formula & space group & method & shear modulus G [GPa] \\
\hline
Ca2Ta2GaPt8 & No. 119 & ML-PBEsol & 65 \\
TmMg2 & No. 65 & ML-r2SCAN & 24.1 \\
TaAu2Zn & No. 123 & ML-r2SCAN & 49.0 \\
Ba3Al2Sn4S2O12 & No. 2 & ML-r2SCAN+rVV10 & 26.3 \\
Rb2MgZn2Si2H10 & No. 12 & ML-r2SCAN & 9.6 \\
HfMgAl6Te4O8 & No. 189 & ML-r2SCAN+D4 & 36.6 \\
Hf4Zr4N5 & No. 25 & ML-r2SCAN & 115 \\
Li16Zn8Pb16Se37S2 & No. 1 & ML-r2SCAN+rVV10 & 14.8 \\
Au2Pd3Ag4Al & No. 115 & ML-r2SCAN & 35.0 \\
YbZn4 & No. 87 & ML-r2SCAN & 26.2 \\
ThSc3Pt2O10 & No. 127 & ML-r2SCAN & 78 \\
Sr3GdNi8 & No. 160 & ML-r2SCAN+rVV10 & 35.8 \\
V7InN2 & No. 123 & ML-r2SCAN & 98 \\
Tb6V4Fe3Ni3C2 & No. 2 & ML-r2SCAN & 43.4 \\
LiYCo2Pd2Sn2 & No. 99 & ML-r2SCAN & 44.1 \\
PtCuGe4 & No. 123 & ML-r2SCAN & 17.0 \\